A fitted model's guesses for real and hypothetical materials.

According to ML-HSE06, BaEu3Pb2O8 (P-1) has a predicted band gap of 0.0 eV.
At the ML-HSE06 level, BaGe3S4 (R-3m) shows a predicted band gap of 1.0 eV.
According to ML-HSE06, AsOF3 (Immm) has a predicted band gap of 5.3 eV.
At the ML-HSE06 level, Y2MgMnO6 (P2_1/c) shows a predicted band gap of 4.2 eV.
At the ML-HSE06 level, Ca2Lu2SiNiO9 (Cm) shows a predicted band gap of 2.3 eV.
According to ML-HSE06, Bi3CrTe6 (P2_1/m) has a predicted band gap of 0.3 eV.
At the ML-HSE06 level, Sr2IrCsC (P4/mmm) shows a predicted band gap of 0.0 eV.
At the ML-HSE06 level, Mg2LiMoBr6 (Fm-3m) shows a predicted band gap of 3.5 eV.
According to ML-HSE06, Rb4HfO4 (P-1) has a predicted band gap of 4.0 eV.
At the ML-HSE06 level, LiIO2F2 (R-3m) shows a predicted band gap of 5.3 eV.
At the ML-HSE06 level, Hf7TiMo4O16(AsO4)8 (P1) shows a predicted band gap of 4.8 eV.
At the ML-HSE06 level, magnesium pyrovanadate (Mg2V2O7) (C2/m) shows a predicted band gap of 4.1 eV.
According to ML-HSE06, hexagonal perovskite Ba5Nb4O15 has a predicted band gap of 4.2 eV.
According to ML-HSE06, Ga2Al3SeI9 (P1) has a predicted band gap of 3.8 eV.
According to ML-HSE06, Sr3B12N4O15 (R-3) has a predicted band gap of 6.5 eV.
According to ML-HSE06, Ti3Cr5Ag3S16 (Cm) has a predicted band gap of 0.0 eV.
At the ML-HSE06 level, Cs3AlAs2 (P2_1/c) shows a predicted band gap of 1.4 eV.
According to ML-HSE06, CdInPrSe4 (I-4) (remark: 4f levels left out) has a predicted band gap of 2.2 eV.
At the ML-HSE06 level, Al2Te2S (P61) shows a predicted band gap of 2.9 eV.
According to ML-HSE06, CuIrSiS4 (Imma) has a predicted band gap of 2.0 eV.
At the ML-HSE06 level, NaFeO3 (R-3c) shows a predicted band gap of 0.1 eV.
According to ML-HSE06, Sr4PdAu5 (I4/m) has a predicted band gap of 0.0 eV.
According to ML-HSE06, CoCa6Au (P4/mmm) has a predicted band gap of 0.0 eV.
At the ML-GW (G₀W₀@r2SCAN) level, YSnF7 (P2_1/c) shows a predicted band gap of 10.2 eV.